Machine-learning estimates, not calculations

Calculations on TaC (110) (rock salt type) with a Zr (0001) overlayer with ML-estimated r²SCAN+rVV10 (remark: this method has passed no lab check, and failed one on pairs that react) yield an ideal work of separation (W_sep) of 5.36 J m⁻².

Calculations on a hexagonal Co (10-10)/cubic Yb (111) junction with ML-estimated r²SCAN+rVV10 yield a separation work of 2.86 J m⁻².

Calculations on a cubic ZnSe (100)/tetragonal SnO (001) junction with ML-estimated r²SCAN+rVV10 yield a separation work of 0.53 J m⁻².

With ML-estimated r²SCAN+rVV10, we obtain for Ga(010) on TaC(110) (rock salt structure) (remark: this method has passed no lab check, and failed one on pairs that react) an ideal work of separation (W_sep) of 3.02 J m⁻².

With ML-estimated r²SCAN+rVV10, we obtain for KBr (110) (rock salt type) with a Sb (0001) overlayer (remark: this method failed a lab check: a work of adhesion's change between two substrates) an ideal work of separation (W_sep) of 0.23 J m⁻².

Calculations on a D03 LaMg3 (100)/hexagonal Ta3AlC2 (0001) junction with ML-estimated r²SCAN+rVV10 yield a separation work of 2.56 J m⁻².

Calculations on P6/mmm YCu5(10-10) on P4/nmm InBi(001) with ML-estimated r²SCAN+rVV10 yield a separation work of 1.29 J m⁻².

Calculations on an orthorhombic BaCl2 (100)/cubic BP (110) junction with ML-estimated r²SCAN+rVV10 yield a separation work of 0.67 J m⁻².

With ML-estimated r²SCAN+rVV10, we obtain for a hexagonal SrPd5 (11-21)/C15 HfMo2 (111) junction a separation work of 4.53 J m⁻².

With ML-estimated r²SCAN+rVV10, we obtain for a tetragonal ZrAl3 (101)/bcc Na (110) junction a separation work of 1.19 J m⁻².

Calculations on a hexagonal Ti2InN (0001)/orthorhombic Cu3Ge (001) junction with ML-estimated r²SCAN+rVV10 yield a separation work of 4.01 J m⁻².

Calculations on a C15 LuIr2 (111)/CsCl-type PrCd (100) junction with ML-estimated r²SCAN+rVV10 yield a separation work of 3.8 J m⁻².